Machine-learning estimates, not calculations

Calculations on a B_Hf-Be_Hf pair in HfO2 (hafnia) in Pca2_1, No. 29 with ML-predicted DFT-HSE06 (remark: shallow levels aren't counted) yield a transition level (4-/5-) above Ev of 5.71 eV.
With ML-DFT-HSE06, we obtain for a C_Si-Cu_i pair in 4H-silicon carbide in P6_3mc, No. 186 (remark: shallow levels aren't counted) a donor level (+/0) above Ev of 1.96 eV.
With ML-predicted DFT-HSE06, we obtain for a Be_Zn-O_i pair in wurtzite zinc oxide (remark: shallow levels aren't counted) a donor level (+/0) above Ev of 0.76 eV.
With estimated DFT-HSE06, we obtain for Fe on Al's site next to Si on Al's site in wurtzite AlN in P63mc (remark: shallow levels aren't counted) a donor level (+/0) above Ev of 2.74 eV.
With ML-estimated DFT-HSE06, we obtain for a La_Si-V_N pair in β-silicon nitride (remark: shallow levels aren't counted) an acceptor level (0/-) above Ev of 3.46 eV.
Calculations on a Nb_Al-Li_i pair in corundum (aluminum oxide) with ML-estimated DFT-HSE06 (remark: shallow levels aren't counted) yield a triple donor level (3+/2+) above Ev of 3.34 eV.
With surrogate DFT-HSE06, we obtain for a Zr_W-O_i pair in 2H-tungsten diselenide in P6_3/mmc, No. 194 (remark: shallow levels aren't counted) a double acceptor level (-/2-) above Ev of 0.66 eV.
With ML-predicted DFT-HSE06, we obtain for a Fe_Ga-Ta_Ga pair in monoclinic gallium(III) oxide (remark: shallow levels aren't counted) a donor level (+/0) above Ev of 3.69 eV.
Calculations on Nb on Mo's site next to a vacancy of Mo in 2H-MoS2 in P63/mmc with ML-predicted DFT-HSE06 (remark: shallow levels aren't counted) yield a triple acceptor level (2-/3-) above Ev of 1.21 eV.
With surrogate DFT-HSE06, we obtain for a C_N-Cl_N pair in hexagonal boron nitride (remark: shallow levels aren't counted) a double donor level (2+/+) above Ev of 0.23 eV.
Calculations on a Ca_Sn-N_O pair in cassiterite (tin dioxide) with surrogate DFT-HSE06 (remark: shallow levels aren't counted) yield a triple donor level (3+/2+) above Ev of 1.19 eV.
Calculations on a vacancy of Ge next to interstitial vanadium (V, which isn't a vacancy) in rutile GeO2 in P42/mnm with ML-predicted DFT-HSE06 (remark: shallow levels aren't counted) yield an acceptor level (0/-) above Ev of 2.16 eV.
With estimated DFT-HSE06, we obtain for I on Si's site next to interstitial F in diamond cubic Si in Fd-3m (remark: shallow levels aren't counted) a double donor level (2+/+) above Ev of 0.6 eV.
Calculations on a Re_Ga-W_In pair in InGaZnO4 (IGZO) in P2/m, No. 10 (ordered alloy structure) with surrogate DFT-HSE06 (remark: shallow levels aren't counted) yield a double donor level (2+/+) above Ev of 2.64 eV.
With ML-predicted DFT-HSE06, we obtain for a La_Hf-Ta_Zr pair in HfZrO4 (HZO) in Pc, No. 7 (ordered alloy structure) (remark: shallow levels aren't counted) a donor level (+/0) above Ev of 0.57 eV.
Calculations on a Be_In-Nb_In pair in c-indium(III) oxide with ML-DFT-HSE06 (remark: shallow levels aren't counted) yield a double donor level (2+/+) above Ev of 0.49 eV.
Calculations on a Re_Zr-Zr_O pair in ZrSiO4 (zirconium silicate) in I4_1/amd, No. 141 with surrogate DFT-HSE06 (remark: shallow levels aren't counted) yield a transition level (7+/6+) above Ev of 1.21 eV.
With surrogate DFT-HSE06, we obtain for Be on Si's site next to Y on Si's site in alpha-quartz SiO2 in P3221 (remark: shallow levels aren't counted) an acceptor level (0/-) above Ev of 2.54 eV.
Calculations on a B_Ge-F_i pair in diamond-cubic germanium with surrogate DFT-HSE06 (remark: shallow levels aren't counted) yield a transition level (0/2-) above Ev of 0.58 eV.
Calculations on a Ge_Sr-Na_Ti pair in tetragonal STO in I4/mcm, No. 140 with ML-predicted DFT-HSE06 (remark: shallow levels aren't counted) yield a transition level (+/-) above Ev of 1.05 eV.
Calculations on a Si_O-V_O pair in wurtzite beryllium oxide in P6_3mc, No. 186 with surrogate DFT-HSE06 (remark: shallow levels aren't counted) yield a double donor level (2+/+) above Ev of 3.4 eV.
With ML-predicted DFT-HSE06, we obtain for an Ag_Ga-Cl_As pair in zinc-blende gallium arsenide (remark: shallow levels aren't counted) a donor level (+/0) above Ev of 0.05 eV.
With ML-predicted DFT-HSE06, we obtain for a Sn_Sc-H_i pair in bixbyite scandia (remark: shallow levels aren't counted) a transition level (0/2-) above Ev of 4.72 eV.
With surrogate DFT-HSE06, we obtain for a Ti_Al-Na_i pair in rhombohedral LAO (remark: shallow levels aren't counted) a double donor level (2+/+) above Ev of 3.88 eV.
With estimated DFT-HSE06, we obtain for a Mg_Si-O_N pair in sinoite (disilicon dinitride oxide) (remark: shallow levels aren't counted) a transition level (-/3-) above Ev of 6.35 eV.
Calculations on an Al_La-C_La pair in hexagonal lanthana in P-3m1, No. 164 with ML-estimated DFT-HSE06 (remark: shallow levels aren't counted) yield a triple donor level (3+/2+) above Ev of 0.58 eV.